Estimates, from a fitted model

For each compound: ML-estimated band gap [electron volts]; ML-estimated heat conductivity [W m⁻¹ K⁻¹]
Ce0.4Y0.6H3 = 1.89 3.9
Cs3Sb2I8.1Br0.9 = 1.95 0.25
SiTe = 0.98 3.9
Zn0.74Hg0.26Se = 1.46 1.8
Cd0.9Ni0.1Se = 1.63 1.9
ZnGeGaO0.1N2.9 = 3.03 16
DyTlTe2 = 0.95 0.9
Ag2HgGeSe4 = 0.95 0.43